Surrogate-model predictions for known or invented materials (not simulated directly)

ML-r2SCAN with HSE06 band edges run on HfIr3 on AlGaAs2(001) (remark: this method failed a lab check) finished: electron Schottky barrier = 0.8 eV
ML-r2SCAN with HSE06 band edges run on PdSi/ZnO(0001) Schottky contact (remark: this method failed a lab check) finished: electron Schottky barrier = -0.5 eV
ML-r2SCAN with HSE06 band edges run on ScAg4/Ge(111) Schottky contact (remark: this method failed a lab check) finished: electron Schottky barrier = 0.4 eV
ML-r2SCAN with HSE06 band edges run on Er2Pt/InP(100) Schottky contact (remark: this method failed a lab check; 4f levels left out) finished: electron Schottky barrier = 0.1 eV
ML-r2SCAN with HSE06 band edges run on Pd3P/AlN(0001) Schottky contact (remark: this method failed a lab check) finished: electron Schottky barrier = 2.7 eV
ML-r2SCAN with HSE06 band edges run on IrTe2/O-terminated diamond(100) Schottky contact (remark: this method failed a lab check) finished: electron Schottky barrier = 2.6 eV
ML-r2SCAN with HSE06 band edges run on PdSn4/AlAs(001) Schottky contact (remark: this method failed a lab check) finished: electron Schottky barrier = 0.9 eV
ML-r2SCAN with HSE06 band edges run on Nb5Si3/BP(001) Schottky contact (remark: this method failed a lab check) finished: electron Schottky barrier = 1.1 eV
ML-r2SCAN with HSE06 band edges run on Mo2N on Ga2AsSb(110) (remark: this method failed a lab check) finished: electron Schottky barrier = 0.1 eV
ML-r2SCAN with HSE06 band edges run on Sc5Si3/Si(100) Schottky contact, with interfacial Cl (remark: this method failed a lab check) finished: electron Schottky barrier = 0.2 eV
ML-r2SCAN with HSE06 band edges run on Hf3Rh5 on β-Ga2O3(-201) (remark: this method failed a lab check) finished: electron Schottky barrier = -0.1 eV
ML-r2SCAN with HSE06 band edges run on AuSb2/Si(100) Schottky contact, with interfacial In (remark: this method failed a lab check) finished: electron Schottky barrier = 0.6 eV
ML-r2SCAN with HSE06 band edges run on Ni2B/ZnO(10-10) Schottky contact (remark: this method failed a lab check) finished: electron Schottky barrier = -0.1 eV
ML-r2SCAN with HSE06 band edges run on Ta2B on GaAs(110) (remark: this method failed a lab check) finished: electron Schottky barrier = 0.4 eV
ML-r2SCAN with HSE06 band edges run on NiAl on ZnO(10-10) (remark: this method failed a lab check) finished: electron Schottky barrier = -0.2 eV
ML-r2SCAN with HSE06 band edges run on Ru2B3/6H-SiC(000-1) Schottky contact (remark: this method failed a lab check) finished: electron Schottky barrier = 0.8 eV